Estimated by a model fitted to DFT

Q: What does surrogate r2SCAN+rVV10 give for tetragonal Cu2CdSiTe4(001) on top of cubic GaP(100)?
A: The ideal work of separation is 0.75 J/m^2.

Task: estimate the surrogate r2SCAN+rVV10 result for cubic SrHg(100) on top of cubic HfW2(100).
Answer: ideal work of separation 2.83 J/m^2